formula	functional	remark	dens. [g cm⁻³]
amorphous indium zinc silicon oxide (In0.47Zn0.38Si0.15O1.385)	ML-r²SCAN+rVV10	a learned potential made the glass	5.78
amorphous Si92Y8 oxynitride with 10% N	ML-r²SCAN+rVV10	a learned potential made the glass	2.56
amorphous Zn56Mo17In16Si11 oxide	ML-r²SCAN+rVV10	a learned potential made the glass	5.57
amorphous silicon hafnium boron zinc oxide (Si0.37Hf0.23B0.23Zn0.17O1.715)	ML-r²SCAN+rVV10	a learned potential made the glass	4.38
a-(Sn0.52Si0.4Ti0.08)O2	ML-r²SCAN+rVV10	a learned potential made the glass	4.51
amorphous tellurium magnesium zirconium oxide (Te0.52Mg0.36Zr0.12O1.64)	ML-r²SCAN+rVV10	a learned potential made the glass	4.93
amorphous In96Co4 oxide	ML-r²SCAN+rVV10	a learned potential made the glass	6.86
amorphous silicon calcium aluminum oxide (Si0.41Ca0.31Al0.28O1.55)	ML-r²SCAN+rVV10	a learned potential made the glass	2.74